Formula & Space group & Functional & Maximum longitudinal phonon frequency at the Gamma point [cm^-1] \\
\hline
monoclinic ordered Mg0.5Cd0.5S & Cm & ML-DFT-r2SCAN & 393 \\
BaRh2SiSeO3 & P1 & ML-DFT-r2SCAN & 931 \\
KLiGeO3 & Pna21 & ML-DFT-r2SCAN & 885 \\
Ca5Y2O8 & P42mc & ML-DFT-r2SCAN & 605 \\
triclinic Ni3Mo2O9 & P-1 & ML-DFT-r2SCAN & 958 \\
tetragonal ordered Mg0.5Zn0.5Se & P-4m2 & ML-DFT-r2SCAN & 337 \\
SrCa4(PO4)3F & P63 & ML-DFT-r2SCAN & 1131 \\
K2TcI6 & P21/c & ML-r2SCAN+rVV10 & 200 \\
orthorhombic GdAgTeS & Cmm2 & ML-DFT-r2SCAN & 292 \\
triclinic MgIn2SeS3 & P1 & ML-r2SCAN+rVV10 & 376 \\
monoclinic iron(III) sulfate & - & ML-r2SCAN+U & 1298 \\
tetragonal Mg6CdSrO8 & P4/mmm & ML-DFT-r2SCAN & 680 \\
monoclinic rubidium fluoride & C2/m & ML-DFT-r2SCAN & 282 \\
BaCa3Th2ZnP6 & Pmn21 & ML-r2SCAN+rVV10 & 338 \\
CdHgS2 & Pmc21 & ML-DFT-r2SCAN & 303 \\
tetragonal Sr2CuHgO4 & P4/mmm & ML-DFT-r2SCAN & 668 \\
tetragonal Mg7V3NiO12 & P4/mmm & ML-r2SCAN+U & 690 \\
cubic BaPu(PO4)2 & Im-3 & ML-r2SCAN+U & 1153 \\
triclinic KH3V2O6 & P-1 & ML-DFT-r2SCAN & 3376 \\
orthorhombic LaMnInS3 & Pnma & ML-DFT-r2SCAN & 333 \\
monoclinic CdZn2S3 & Cc & ML-DFT-r2SCAN & 340 \\
Ba2ZnSbAs & P21/m & ML-r2SCAN+rVV10 & 260 \\
orthorhombic RaSnAsP & I2_12_12_1 & ML-r2SCAN+rVV10 & 331 \\
monoclinic SrB2S4 & Cc & ML-DFT-r2SCAN & 866 \\